Surrogate-model predictions

CoSi2, mobile interstitial He, fluorite-type / surrogate r2SCAN / energy barrier for diffusion (excluding formation): 0.34 eV
NiSi2 in Fm-3m, Ga(Si) diffusing via V(Si), fluorite-type / ML-r2SCAN / activation energy for migration: 1.75 eV
monoclinic ZrO2, Nb on interstitial sites in the +2 charge state / ML-predicted r2SCAN / migration barrier: 2.64 eV
SiC in F-43m, bismuth migration by the interstitial mechanism, 3C, charge +2 / surrogate r2SCAN / activation energy for migration: 2.72 eV